# Learned estimates of DFT results for real and hypothetical materials (not calculations)

Task: estimate the ML-r²SCAN+rVV10 result for neutral V_{Li} in KLiGeF6 (No. 149) (Li-rich limit).
Answer: ΔEf 8.41 eV

Task: estimate the ML-r2SCAN result for a neutral Ba vacancy in BaHf2As2 (I4/mmm) (Ba-rich).
Answer: ΔEf 2.45 eV

Task: estimate the ML-r2SCAN result for a neutral B vacancy in ZrV4B2 (Cmmm) (B-rich).
Answer: ΔEf 3.36 eV

Task: estimate the ML-r²SCANh result for neutral V_{Te} in zinc indium telluride (No. 121) (Te-rich limit).
Answer: ΔEf 2.06 eV